Estimates, from a fitted model

Columns: ML-estimated Debye temperature θ_D [K]; ML-estimated melting temperature [K]; ML-estimated volume per atom [Å³ per atom]
Ca3Cd3Ag3P5: 270 1319 20.8
OTe2Zn3: 251 1358 21.7
ZrReP: 390 2471 15.47
TbScFe: 231 1202 21.7
NbSTe: 206 1427 22.8
Fe0.8Ir0.2 (Im-3m): 363 1681 12.70
LaCu0.875As2Au0.375: 270 1423 21.1
B2Os3Pd: 388 2035 11.49
Cs3Ca4P12O36: 389 1237 15.49
BiCl6K3: 172 763 30.5
Cd4N (R-3m): 180 688 19.14
Nb7Se12: 227 1606 20.5
N6P: 260 304 15.65
MgZr2: 325 1448 23.1
BaMn3O12Ru4: 458 1532 11.18
HSbSrZn (P4/nmm): 271 1011 21.8
NbS2Si: 384 1417 17.74
NbScTi: 290 1650 19.90
Pt3Si2Y: 285 1801 16.27
Al2K2O7Ru2: 359 1480 14.94
Cs6Na2Sb3 (C2/c): 114 796 44.2
As2Co2Zn: 313 1174 14.58
CuFe4La: 290 1304 15.81
AlC2Hf4S: 423 2858 15.50